ML estimates for real and hypothetical materials:

At the ML-r²SCAN level, NaCaAlF6 in P321 shows a hole eff. mass of 31 m_e.
At the ML-r²SCAN level, MgGa₂ZrN₄ in Pc, no. 7 shows a hole eff. mass of 2.0 m_e.
According to ML-r²SCAN, Rb3LiV2O7 in C2221 has a hole eff. mass of 13 m_e.
At the ML-r2SCAN+rVV10 level, Ba2SrBeO4 in C2/c shows a hole eff. mass of 2.7 m_e.